BaS<sub>2</sub> [I4/mcm], (213) facet by ML-r2SCAN+rVV10 => surface energy 0.61 J/m²
Gd7O12 [R-3], (10-11) surface by ML-PBEsol => surface energy 0.86 J/m²
Au<sub>2</sub>NPdSr<sub>6</sub> [P2<sub>1</sub>/c], (100) facet by ML-r2SCAN+rVV10 => surface energy 0.61 J/m²
Ga<sub>2</sub>HgY<sub>3</sub> [Pmma], (211) facet by ML-r2SCAN => surface energy 1.14 J/m²
Al<sub>2</sub>AuCl<sub>9</sub>Cs<sub>2</sub> [Fm-3m], (100) facet by ML-r2SCAN => surface energy 0.08 J/m²
C<sub>7</sub>Sc<sub>5</sub>W<sub>2</sub> [C2/m], (20-3) facet by ML-r2SCAN+rVV10 => surface energy 1.87 J/m²
BaRhCd2 [Cmcm], (010) surface by ML-r2SCAN => surface energy 0.56 J/m²
BF<sub>7</sub>Se [I222], (010) facet by ML-r2SCAN+rVV10 => surface energy 0.15 J/m²
BCo<sub>2</sub>Tc [Pnma], (210) facet by ML-r2SCAN => surface energy 2.77 J/m²
CdS<sub>4</sub>Zn<sub>3</sub> [P-4m2], (100) facet by ML-r2SCAN+rVV10 => surface energy 0.63 J/m²
Ba<sub>4</sub>F<sub>16</sub>KLa<sub>2</sub>Rb [P-6], (0001) facet by ML-r2SCAN => surface energy 0.44 J/m²
Dy<sub>2</sub>NdO [P6<sub>3</sub>/mmc], (10-13) facet by ML-r2SCAN => surface energy 1.00 J/m²